an ML model of the study of a defect (r2SCAN+rVV10, against HSE06's band edges) predicts that a Hᵢ center in Ca₂HgSe₃ [C2/c] (remark: further charges may be stable) has a defect formation energy E_f (E_F at midgap, most favorable chemical potentials) of 1.23 eV.

ML-r2SCAN+rVV10 with HSE06 band edges predicts that interstitial Cr in MgCr2S4 [P-3m1] (in the growth that favours it most) (remark: further charges may be stable) has a formation energy ΔE_f with the Fermi level at the center of the bandgap of 1.36 eV.

an ML model of the study of a defect (r2SCAN, against HSE06's band edges) predicts that a Pd(Ge) center in Ge [Fd3̄m] (remark: further charges may be stable) has a defect formation energy E_f (E_F at midgap, most favorable chemical potentials) of 1.61 eV.

ML-r2SCAN with HSE06 band edges gives an In(Cd) center in AlCd₂Ag₂AuSe₈ [Cmcm] (Δμ at the growth limit of lowest defect ΔH_f) (remark: further charges may be stable) a formation energy ΔE_f with the Fermi level at the center of the bandgap of 0.29 eV.

ML-r2SCAN with HSE06 band edges gives a Cl(O) center in In₂Ti₂O₇ [C2/m] (Δμ at the growth limit of lowest defect ΔH_f) (remark: further charges may be stable) a formation energy ΔE_f with the Fermi level at the center of the bandgap of 0.60 eV.

ML-r2SCAN+rVV10 with HSE06 band edges gives a Mg(Y) center in RbYS₂ [R3̄m] (Δμ at the growth limit of lowest defect ΔH_f) (remark: further charges may be stable) a formation energy ΔE_f with the Fermi level at the center of the bandgap of 0.35 eV.

ML-r2SCAN+rVV10 with HSE06 band edges gives a Pt(Ba) center in Ba₂ZnSb₂ [Ibam] (Δμ at the growth limit of lowest defect ΔH_f) (remark: further charges may be stable) a formation energy ΔE_f with the Fermi level at the center of the bandgap of 2.32 eV.

an ML model of the study of a defect (r2SCAN+rVV10, against HSE06's band edges) gives a Clᵢ center in InSiAs [Imm2] (remark: further charges may be stable) a defect formation energy E_f (E_F at midgap, most favorable chemical potentials) of 2.38 eV.